Formula  Symmetry  System  Method  Remark  Result
La2In3Ge2  C2/m  -  ML-DFT-r2SCAN  -  interband ε2 (1.5 eV) 32.3
Ba$_2$Pd$_5$Zn$_4$  Cmce  -  ML-DFT-r2SCAN  -  resistivity times mean free path along worst axis 38.6 ×10⁻¹⁶ Ω m²
Mg-ended cubic perovskite-type potassium magnesium fluoride (001) covered by thallium(0001)  -  -  ML-r2SCAN+rVV10  this method failed a lab check  contact angle 105 degrees
Bi$_2$BrNdO$_4$  P4/mmm  T = 300 K  ML-DFT-r2SCAN  -  lattice thermal conductivity 6.2 W/(m K)
ordered Ba$_{0.8}$Ca$_{0.2}$SnO$_3$  R-3m  -  ML-DFT-r2SCAN  -  Poisson ratio 0.243
Li2BiAuO4  I4/mcm  -  ML-HSE06, of the electrons alone, at long wavelengths  -  birefringence 0.325
CrGa$_2$Mo$_3$N$_2$  P3m1  -  ML-DFT-r2SCAN  -  spin polarisation of current -16 %
Na2La4Ga2C13  P4/mmm  -  ML-DFT-r2SCAN  -  elastic constant (C33) 156 GPa
BaCuNiZn  R3m  -  ML-DFT-r2SCAN  -  resistivity times mean free path along worst axis 37.0 ×10⁻¹⁶ Ω m²
Nb2O5  C2/m  -  ML-DFT-r2SCAN  -  widest phonon gap 17 cm-1
P-6m2 NbN(10-10) on Cm InGa3N4(010) [wurtzite (11-20)]  -  -  ML-r2SCAN+rVV10  -  shortest distance across 1.88 Å
ScSiZn$_2$  Ama2  -  ML-DFT-r2SCAN  -  reflectance (633 nm) 58.4 %
F$_8$H$_7$Na$_6$Ni$_2$U  C2  -  ML-r2SCAN+U shifted to the HSE06 gap  -  onset of direct absorption at 10 per μm 4.00 eV
MoNiSb$_2$Sr  I-4m2  -  ML-DFT-r2SCAN  -  Poisson ratio 0.328
Ag$_2$F$_6$Ir$_3$PdZn$_{18}$  Cmme  -  ML-DFT-r2SCAN  -  colour CIELAB (L*) 73.7
GaIr$_2$Mn$_4$Ru  I-4m2  -  ML-DFT-r2SCAN  -  size of the spin polarisation at Fermi level 0.5 %